Learned estimates of DFT results for known or invented materials

According to ML-r2SCAN+rVV10, a R-3m Y2C(10-14)/Pnma La2TiO5(010) stack (remark: this method failed a lab check) has a work of interfacial separation of 1.47 J m⁻².